Machine-learning estimates, not calculations

When Si on the Zr site beside Al in place of one Zr atom in m-ZrO2 is calculated with surrogate HSE06 (remark: shallow levels aren't counted), the transition level above valence band (0/-1) is 1.01 eV.